Calculated results with some random noise added

A nitrogen monovacancy complexed with a substitutional magnesium impurity at the gallium site in wurtzite gallium mononitride was studied in approximate DFT-HSE06, where its (2+/0) CTL above the VBM equals 0.87 eV. A nitrogen monovacancy complexed with a substitutional magnesium impurity at the boron site in h-boron nitride was studied in approximate DFT-HSE06, where its (+/0) CTL above the VBM equals 1.02 eV. A fluorine self-interstitial complexed with a substitutional oxygen impurity at the fluorine site in CaF2 (calcium difluoride) (Fm-3m, cubic) was studied in approximate DFT-HSE06, where its acceptor ionization energy (0/-) equals 3.98 eV. A substitutional arsenic impurity at the nitrogen site in w-aluminium nitride was studied in approximate DFT-HSE06 (remark: As_N can rearrange into a lower defect), where its (+/0) CTL above the VBM equals 0.68 eV. An oxygen monovacancy complexed with a substitutional yttrium impurity at the zirconium site in HfZrO4 (hafnium zirconate) (Pc, monoclinic) (compositionally ordered alloy) was studied in approximate DFT-HSE06, where its acceptor ionization energy (0/-) equals 4.22 eV. Within approximate DFT-HSE06, an oxygen–hafnium divacancy in ferroelectric orthorhombic hafnium(IV) oxide (remark: the host may rearrange around v_Hf–v_O(+1); the host may rearrange around v_Hf–v_O(0)) is found to have a (+/0) CTL above the VBM of 1.71 eV. Within approximate DFT-HSE06, a silicon monovacancy complexed with a substitutional arsenic impurity at the silicon site in α-quartz silicon(IV) oxide (remark: As_Si–v_Si(-1) has rearranged away from the named sites; the host may rearrange around As_Si–v_Si(-1)) is found to have an acceptor ionization energy (0/-) of 3.19 eV. Interstitial hydrogen complexed with interstitial hydrogen in zincblende zinc monoselenide (F-43m, cubic) was studied in approximate DFT-HSE06, where its (2+/0) CTL above the VBM equals 0.35 eV. A substitutional phosphorus impurity at the silicon site complexed with a substitutional nitrogen impurity at the oxygen site in hafnon (hafnium(IV) silicate) was studied in approximate DFT-HSE06, where its (2+/+) CTL above the VBM equals 1.13 eV. Within approximate DFT-HSE06, interstitial hydrogen complexed with a substitutional copper impurity at the gallium site in ZB gallium monoarsenide is found to have an acceptor ionization energy (0/-) of 0.6 eV. Within approximate DFT-HSE06, an oxygen monovacancy complexed with a substitutional germanium impurity at the aluminum site in α-aluminum(III) oxide (remark: Ge_Al–v_O can rearrange into a lower defect) is found to have a (-/2-) CTL above the VBM of 6.17 eV. Within approximate DFT-HSE06, an oxygen monovacancy in sinoite (disilicon dinitride oxide) is found to have an acceptor ionization energy (0/-) of 5.6 eV. F on O's site in cubic Y2O3 (Ia-3) was studied in approximate DFT-HSE06, where its (+/-) CTL above the VBM equals 4.88 eV. Interstitial carbon complexed with a gold substitutional in elemental silicon-I was studied in approximate DFT-HSE06 (remark: Au_Si–C_i(-1) can rearrange into a lower defect; Au_Si–C_i can rearrange into a lower defect), where its acceptor ionization energy (0/-) equals 0.66 eV. A substitutional oxygen impurity at the sulfur site complexed with a substitutional nitrogen impurity at the sulfur site in 2H-tungsten(IV) sulfide (P63/mmc, hexagonal) was studied in approximate DFT-HSE06 (remark: N_S–O_S(0) has its parts in two layers), where its acceptor ionization energy (0/-) equals 0.03 eV. A substitutional oxygen impurity at the phosphorus site complexed with a substitutional oxygen impurity at the phosphorus site in zincblende indium monophosphide (F-43m, cubic) was studied in approximate DFT-HSE06, where its (2+/0) CTL above the VBM equals 0.69 eV.